crystalline Ti3AlC4 on amorphous ZrO2 with 2 O/nm² between them; ML-r2SCAN (remark: a learned potential made the glass; this method failed a lab check); effective work function 3.54 eV